ML estimates for possibly hypothetical materials (not simulated directly)

[ML-r2SCAN with HSE06's shift] non-crystalline Si69In31 (remark: a learned potential made the glass; this method failed a lab check): predicted Tauc gap = 1.00 eV
[ML-r2SCAN with HSE06's shift] amorphous Sn37Se55S8 (remark: a learned potential made the glass; this method failed a lab check): predicted Tauc gap = 0.95 eV
[ML-r2SCAN with HSE06's shift] non-crystalline Ta2O5-Al2O3 (molar ratio 82:18) (remark: a learned potential made the glass; this method failed a lab check): predicted Tauc gap = 4.74 eV
[ML-r2SCAN with HSE06's shift] non-crystalline PbO-TiO2-GeO2 (molar ratio 43:33:24) (remark: a learned potential made the glass; this method failed a lab check): predicted Tauc gap = 3.75 eV
[ML-r2SCAN with HSE06's shift] amorphous Ta65Zr35 oxide (remark: a learned potential made the glass; this method failed a lab check): predicted Tauc gap = 4.74 eV
[ML-r2SCAN with HSE06's shift] non-crystalline Se47Sb41S12 (remark: a learned potential made the glass; this method failed a lab check): predicted Tauc gap = 1.36 eV
[ML-r2SCAN with HSE06's shift] non-crystalline TeO2-Nb2O5-ZrO2 (molar ratio 77.7:14.3:8) (remark: a learned potential made the glass; this method failed a lab check): predicted Tauc gap = 3.61 eV
[ML-r2SCAN with HSE06's shift] non-crystalline HfO2-WO3 (molar ratio 59:41) (remark: a learned potential made the glass; this method failed a lab check): predicted Tauc gap = 4.16 eV